# Estimates from a network trained on simulations for materials that may not exist (not simulated directly)

YPt3Au (P4mm); ML-r²SCAN; T_vis of a 10 nm film: 19.6 %
Rh₄Cr (I4/m); ML-r²SCAN; T_vis of a 10 nm film: 10.1 %
Li₂CoSe₄ (C2/m); ML-r²SCAN; T_vis of a 10 nm film: 38.5 %
Rh₈Mn₂Ge (C2/m); ML-r²SCAN; T_vis of a 10 nm film: 12.8 %
Sr2TcN (P4/mmm); ML-r2SCAN+rVV10; T_vis of a 10 nm film: 50.9 %
MgNi₂Rh (Fm-3m); ML-r²SCAN; T_vis of a 10 nm film: 23.7 %
Ti₆ZnIn₂ (P-62m); ML-r²SCAN; T_vis of a 10 nm film: 26.2 %
La3AgGa2 (P4/mmm); ML-r²SCAN; T_vis of a 10 nm film: 22.0 %
MgAl3Pd6Au3 (I4/mmm); ML-r²SCAN; T_vis of a 10 nm film: 36.4 %
SrSbSn₃ (Cmcm); ML-r²SCAN; T_vis of a 10 nm film: 19.9 %
La₃ZnAl (Cmcm); ML-r²SCAN; T_vis of a 10 nm film: 19.2 %
Pd₂P₅Al₅ (C2/m); ML-r²SCAN; T_vis of a 10 nm film: 35.9 %
Pd₉In₂Bi (P4/mmm); ML-r²SCAN; T_vis of a 10 nm film: 17.3 %
HfAl₂Si (I-4m2); ML-r²SCAN; T_vis of a 10 nm film: 12.9 %
Ba₄VNb₉O₁₈ (P4/mmm); ML-r²SCAN; T_vis of a 10 nm film: 46.6 %
Sc4Al9Pt2Au21 (C2/m); ML-r²SCAN; T_vis of a 10 nm film: 28.0 %
Ca3Mg2ZnAl6 (R-3m); ML-r²SCAN; T_vis of a 10 nm film: 20.2 %
ScTaB₄ (P6/mmm); ML-r²SCAN; T_vis of a 10 nm film: 21.8 %
Ac₃PtN (P2/m); ML-r²SCAN; T_vis of a 10 nm film: 51.7 %
Y₃Zn₃Cu₂Ga (P-62m); ML-r²SCAN; T_vis of a 10 nm film: 24.3 %
YSc₂S₄ (C2/m); ML-r²SCAN; T_vis of a 10 nm film: 86.7 %
Ti₃Zn₂Al₂ (I4/mmm); ML-r²SCAN; T_vis of a 10 nm film: 23.5 %
MoPt₆Cu (P4/mmm); ML-r²SCAN; T_vis of a 10 nm film: 9.5 %
Hf₃Ti₃CdHgSe₆S₆ (Immm); ML-r²SCAN; T_vis of a 10 nm film: 50.4 %